compound  space group  system  functional  remark  defect formation energy at mid-gap [eV]
GeS2  I-42d  N on S's site, in the growth that favours it most  ML-r2SCAN+rVV10 with HSE06 band edges  further charges may be stable  2.32